Surrogate-model predictions for known or invented materials (not simulated directly).

Ta3Y/a-SiO2
functional: ML-r²SCAN
remark: a learned potential made the glass
rigid work of separation: 2.75 J m-2

crystalline Hf3AlN4/a-Al2O3
functional: ML-r²SCAN
remark: a learned potential made the glass
rigid work of separation: 1.60 J m-2

largely disordered Zn3Ca/a-HfO2
functional: ML-r²SCAN
remark: a learned potential made the glass
rigid work of separation: 2.47 J m-2

Ti3In/a-SiO2
functional: ML-r²SCAN
remark: a learned potential made the glass
rigid work of separation: 1.25 J m-2

NiIn on amorphous Al2O3
functional: ML-r²SCAN
remark: a learned potential made the glass
rigid work of separation: 0.42 J m-2

Al/a-ZrO2
functional: ML-r²SCAN
remark: a learned potential made the glass
rigid work of separation: 2.11 J m-2

Ba3Mo/a-SiO2
functional: ML-r²SCAN
remark: a learned potential made the glass
rigid work of separation: 2.86 J m-2

AuSi on amorphous HfO2
functional: ML-r²SCAN
remark: a learned potential made the glass
rigid work of separation: 1.71 J m-2

Ru3Fe/a-SiO2
functional: ML-r²SCAN
remark: a learned potential made the glass
rigid work of separation: 0.90 J m-2

TcTl/a-Al2O3
functional: ML-r²SCAN
remark: a learned potential made the glass
rigid work of separation: 0.36 J m-2

crystalline Cu3Bi on amorphous HfO2 with 4.5 O/nm² between them
functional: ML-r²SCAN
remark: a learned potential made the glass
rigid work of separation: 2.05 J m-2

crystalline VWN2/a-ZrO2, with 2 O/nm² at the interface
functional: ML-r²SCAN
remark: a learned potential made the glass
rigid work of separation: 3.22 J m-2

largely disordered PbRu/a-HfSiO4
functional: ML-r²SCAN
remark: a learned potential made the glass
rigid work of separation: 0.30 J m-2

W3Ta/a-SiO2
functional: ML-r²SCAN
remark: a learned potential made the glass
rigid work of separation: 2.15 J m-2

largely disordered Tl3Ba/a-HfO2, with 2 O/nm² at the interface
functional: ML-r²SCAN
remark: a learned potential made the glass
rigid work of separation: 2.15 J m-2

crystalline Ta3Zr on amorphous ZrO2
functional: ML-r²SCAN
remark: a learned potential made the glass
rigid work of separation: 3.75 J m-2

BaTl/a-ZrO2
functional: ML-r²SCAN
remark: a learned potential made the glass
rigid work of separation: 2.21 J m-2

crystalline MoAlC2/a-ZrO2
functional: ML-r²SCAN
remark: a learned potential made the glass
rigid work of separation: 2.75 J m-2

largely disordered BeTa/a-SiO2
functional: ML-r²SCAN
remark: a learned potential made the glass
rigid work of separation: 2.96 J m-2

Sc3Mo on amorphous HfSiO4
functional: ML-r²SCAN
remark: a learned potential made the glass
rigid work of separation: 3.29 J m-2

IrPt/a-HfSiO4, with 2 O/nm² at the interface
functional: ML-r²SCAN
remark: a learned potential made the glass
rigid work of separation: 1.01 J m-2

Ti3Ni/a-ZrO2
functional: ML-r²SCAN
remark: a learned potential made the glass
rigid work of separation: 4.27 J m-2

crystalline Hf3ScN4 on amorphous Al2O3
functional: ML-r²SCAN
remark: a learned potential made the glass
rigid work of separation: 1.21 J m-2

Ba3Zr/a-HfO2
functional: ML-r²SCAN
remark: a learned potential made the glass
rigid work of separation: 2.60 J m-2